Learned estimates of DFT results for possibly hypothetical materials.

Within ML-r2SCAN+U, the gallium niobium oxide GaNbO4 in C2/m is found to have a mean linear thermal expansion at 300 K of 4.0 ppm/K.
Within ML-r2SCAN+rVV10, the scandium gallium antimonide ScGa7Sb8 in C2/m is found to have a mean linear thermal expansion at 300 K of 6.7 ppm/K.